Sc6Sn2BiTe3 (space group #12) / ML-r2SCAN+rVV10 / Drude plasma energy ħΩ_p 2.93 eV
CaTaS3 in bilayer form / ML-r2SCAN+rVV10 (remark: this method failed a lab check) / W_sep 0.341 J m-2
(10-14)-oriented Nb4C3 surface (space group #160) / ML-r2SCAN / meta-GGA (r2SCAN) adsorption energy for *H -1.11 eV
SiO2/HfO2 (amorphous, oxide dipole layer with Li/Sn = 50/50) / ML-r2SCAN (remark: a learned potential made the glass; this method failed a lab check; the HfO2 is largely crystalline) / threshold-voltage change (ΔV_TH) -0.470 V